Estimates, from a fitted model

Columns: ML-estimated band gap [eV]; ML-estimated bulk modulus [gigapascals]; ML-estimated room-temperature thermal conductivity [W/(m K)]; ML-estimated formation enthalpy [eV/atom]
MnSiSe3 (R-3), 2.14 38.2 3.3 -0.69
Cu2MgBa3S8, 1.26 53 0.9 -1.4
BiSe0.74S0.26I, 1.30 23.3 0.58 -0.37
SrNd1.9Ce0.1Se4, 2.04 60 1.1 -2.2
Mg5Cd(In2Se5)3, 2.07 39.4 1.9 -0.9
OsSi4, 0.58 175 14 -0.27
Sn0.2Ge0.8Se, 1.01 34.9 0.8 -0.32
Tb3Ga0.1Al0.9S6, 2.84 76 1.4 -2.1